MnGaTaO5 [Pbam, #55] by ML-r2SCAN+U => estimated band gap 2.36 eV
Mg6Zr2Si [I4/mmm, #139] by ML-r2SCAN+rVV10 => estimated band gap 0.00 eV
SrNi2SnSi [P4/nmm] by ML-DFT-r2SCAN => estimated band gap 0.00 eV
HfFe2Rh [P4/mmm, #123] by ML-DFT-r2SCAN => estimated band gap 0.00 eV